A machine-learned model estimated all of the following values to approximate the stated functional; they are not calculations or measurements. Some random noise has been added.

For a vacancy of O next to interstitial Pd in cubic Sc2O3 (Ia-3), the binding energy of the complex (> 0 is attractive) for neutral pair from neutral constituents expected from surrogate DFT-HSE06 is 3.4 eV.
For NiAl (110) bonded to YOF (0001) with 4.0 atoms/nm² of manganese in between (remark: not checked against measurements), the relaxed separation work expected from surrogate DFT-r2SCAN is 0.8 J m⁻².
Density functional theory with surrogate DFT-r2SCAN puts the segregation energy per dopant atom for the Au (fcc)/Ge (001) heterointerface hosting an interstitial molybdenum atom (remark: an idealized interface) at -2.0 eV.
As for the Cu (111)/Al-ended Nb₂AlC (0001) boundary decorated with phosphorus at an areal density of 8.0 nm^-2 (remark: not checked against measurements), the work of separation (relaxed, with the impurity staying on whichever surface gives the lower energy) with surrogate DFT-r2SCAN comes out at 1.4 J m⁻².
The surrogate DFT-HSE06 value of the binding energy of the complex for neutral defects (positive if bound) for a hafnium–cobalt defect pair (Hfᵢ–Co_Mo) in molybdenite (MoS₂) (P6₃/mmc) is 3.9 eV.
For Ga at the Mg position neighboring a Mn interstitial defect in magnesium oxide (MgO), the binding energy (positive if they attract) (between neutral defects) at the surrogate DFT-HSE06 level of theory is 3.2 eV.
Applied to TaN-ended Ta₂N (112̄1) coated with Mo (110), with 4.9 nitrogen atoms per square nanometre at the boundary (remark: this method has passed no lab check, and failed one on pairs that react), surrogate r²SCAN+rVV10 gives the work of separation (relaxed separated slabs minus the joined interface, per unit area, with the impurity on its preferred side) as about 4.2 J m⁻².
The neutral-state binding energy that surrogate DFT-HSE06 assigns to a vacant Se site with platinum substituting for W as its nearest neighbour in 1L WSe₂ is 1.4 eV.
As for one nitrogen atom in place of a host Ge atom where a-TiO₂ meets Ge (001) (remark: an idealized interface; a learned potential made the glass), the best-site segregation energy with surrogate DFT-r2SCAN comes out at -0.9 eV.
Method: surrogate DFT-HSE06; property: binding energy E_b (neutral pair from neutral constituents, energy cost of separating the pair); structure: a Nb dopant on a Zn site paired with a Co dopant on a Ga site (Nb(Zn)–Co(Ga)) in monoclinic Ga1 In1 O4 Zn1 (P2/m, an ordered alloy); value: about 1.2 eV.
For an interface holding boron at an areal density of 12.1 nm^-2 between TiAl (101) and Hf-ended SrHfO₃ (101) (remark: not checked against measurements), surrogate DFT-r2SCAN gives the work of separation after relaxation as 1.3 J m⁻².
We report the surrogate DFT-r2SCAN relaxed work of separation for Cu₃Au (111) deposited over boron at 14.2 atoms per nm² on IrO₂ (110) (remark: not checked against measurements) as 1.3 J m⁻².
Surrogate DFT-r2SCAN predicts the interface segregation energy (lowest-energy interface site minus semiconductor bulk site) for tin occupying one Ge site at the plane of contact between Mg and Ge (001) (remark: an idealized interface) to be -0.4 eV.
